Q: What does ML-DFT (r2SCAN) give for Ba3Ho2Zn3Ga6 (P-3m1, trigonal)?
A: The formation energy is -0.48 eV per atom.

Task: estimate the ML-r²SCANh result for RbGdTe2O8 (C2/c).
Answer: formation energy -1.81 eV per atom

Q: What does ML-DFT (r2SCAN) give for Dy2RuRh6 (Pbam, orthorhombic)?
A: The formation energy is -0.49 eV per atom.

Task: estimate the ML-DFT (r2SCAN) result for Ba2Ca5In3BiS13 (C2, monoclinic).
Answer: formation energy -1.71 eV per atom